Machine-learning estimates, not calculations

At the ML-estimated r2SCAN+rVV10 level, bcc Nb(110)/tetragonal LuPO4(110) (remark: this method failed a lab check: work of separation) shows an interface separation energy of 1.33 J m-2. At the ML-estimated r2SCAN+rVV10 level, rhombohedral Ti8C5(0001)/cubic Si(111) (remark: this method failed a lab check: work of separation) shows an interface separation energy of 4.14 J m-2. At the ML-estimated r2SCAN+rVV10 level, Pmmn Ag3Sn(100) on Pnma CoB(001) shows an interface separation energy of 2.74 J m-2. At the ML-estimated r2SCAN+rVV10 level, β-Ta2N(0001)/tetragonal BaO2(001) (remark: this method failed a lab check: work of separation) shows an interface separation energy of 6.13 J m-2. According to ML-estimated r2SCAN+rVV10, orthorhombic CuSbS2(001)/hexagonal Si3N4(10-10) has an interface separation energy of 1.41 J m-2. According to ML-estimated r2SCAN+rVV10, I4/m Zr5Te4(100) on I-4 ZnAl2Se4(100) (remark: this method failed a lab check: work of separation) has an interface separation energy of 0.84 J m-2. At the ML-estimated r2SCAN+rVV10 level, cubic PtSn2(110)/fcc Cu(100) shows an interface separation energy of 2.32 J m-2. According to ML-estimated r2SCAN+rVV10, tetragonal Rb2CaH4(001)/orthorhombic PtGeSe(010) has an interface separation energy of 0.32 J m-2.